A fitted model's guesses for known or invented materials (not calculations)

Ge4 Mg2 N3 P15 [Pc] | ML-HSE | predicted electronic band gap 1.4 eV
Ca2K(VO4)2 [P212121] | ML-HSE | predicted electronic band gap 3.6 eV
K3 Li1 Np2 Se6 [C2/m] | ML-HSE | predicted electronic band gap 2.2 eV
Gd1 In1 S2 [P-1] | ML-G0W0 with spin-orbit coupling | predicted electronic band gap 1.5 eV
Al5 C3 P1 [P63/mmc] | ML-GW (G₀W₀@r2SCAN) | predicted electronic band gap 2.1 eV
Hf1 Mo3 N4 [Pm-3m] | ML-HSE | predicted electronic band gap 0.0 eV
Au1 Cs1 Te3 Th1 [Cmcm] | ML-HSE | predicted electronic band gap 1.7 eV
Ag1 N1 O4 Rb2 [Pca21] | ML-HSE | predicted electronic band gap 2.1 eV
O9 Re2 Y3 [P-1] | ML-HSE | predicted electronic band gap 1.2 eV
C16H10Br2O3 [P2/c] | ML-HSE | predicted electronic band gap 3.2 eV
Bi1 Nb3 O9 [P21/m] | ML-HSE | predicted electronic band gap 3.7 eV
Hf5 K6 Na4 Se30 U10 [P1] | ML-HSE | predicted electronic band gap 0.7 eV
Ag1 As1 Cs2 [Cmme] | ML-G0W0 with spin-orbit coupling | predicted electronic band gap 1.8 eV
P1 Pb1 Sb1 Sr1 [Cc] | ML-HSE | predicted electronic band gap 0.4 eV
Fe2 H3 Mn1 [P-6m2] | ML-HSE | predicted electronic band gap 0.0 eV
Br6 K4 Mn1 [Im-3m] | ML-HSE | predicted electronic band gap 4.8 eV